Neither calculated nor measured, every value below is a machine-learned model's estimate of what the named method would find. Some random noise has been added.

The value we adopt for the ML-predicted HSE06 pairing energy (isolated neutral defects minus neutral pair, positive if bound) of In on a host lattice site paired with a single B interstitial at nearest-neighbour distance in Si (Fd-3m) is 1.7 eV.
Modelling an interface between Fe3Si and SiGe(110) containing the Zr interstitial (remark: an idealized interface) with ML-predicted r2SCAN, one finds that the segregation energy (negative when the best interface site is more stable than a site inside the semiconductor) is -2.9 eV.
ML-predicted HSE06 | germanium with Pd substituting for Ge sitting right next to F substituting for Ge | pair binding energy (neutral charge states, negative if unbound) | about 1.9 eV
According to ML-predicted r2SCAN, the interface segregation energy (lowest-energy interface site minus semiconductor bulk site) for NiSi2 (fluorite type) on SiGe(001) with the Na interstitial at the interface (remark: an idealized interface) equals -1.1 eV.
Method: ML-predicted r2SCAN; property: best-site segregation energy (interface minus semiconductor interior); structure: Sb on the Si sublattice at the buried interface of YSi-covered SiGe(110) (remark: an idealized interface); value: -0.8 eV.
Method: ML-predicted r2SCAN+rVV10; property: work of separation (relaxed, with the impurity staying on whichever surface gives the lower energy); structure: the Mg(0001)/Mo2C(111) (ζ-Fe2N structure) interface after the addition of N at an areal density of 4.1 nm^-2 (remark: this method has passed no lab check, and failed one on pairs that react); value: 2.8 J/m2.
The ML-predicted HSE06 value of the defect-defect binding energy for an interstitial O atom and Ru occupying one Al site in adjacent positions in the α-Al2O3 lattice (remark: all defects neutral) is 0.56 eV.
The ML-predicted r2SCAN result for the segregation energy (negative when the best interface site is more stable than a site inside the semiconductor) of the O_i defect where Mo3Ge meets Si(110) (remark: an idealized interface) is -0.28 eV.
Property: relaxed separation work; system: rock salt-type NaCl(110) coated with Mo(110), with C at 1/3 monolayer coverage at the boundary (remark: not checked against measurements); ML-predicted r2SCAN value: 0.4 J/m².
According to ML-predicted r2SCAN, the interfacial dopant segregation energy for one B atom in place of a host Si atom at the interface that SiGe(001) forms with Nb (remark: an idealized interface) equals about -0.81 eV.
Within the ML-predicted HSE06 approximation, the binding energy (drop in energy from two distant neutral defects to one neutral pair) for a pair of adjacent defects in silicon comprising Ni at a site normally held by Si and the F_Si substitutional defect takes the value about 1.7 eV.
The ML-predicted HSE06 binding energy (neutral pair relative to its separate neutral parts, positive if bound) for the 1NN complex of As substituting for O with Mn at an interstitial site in hexagonal La2O3 is about 3.36 eV.
If ML-predicted HSE06 is used for Li substituting for Zn next to interstitial Ti in ZnS (remark: all defects neutral), the resulting binding energy is 4.1 eV.
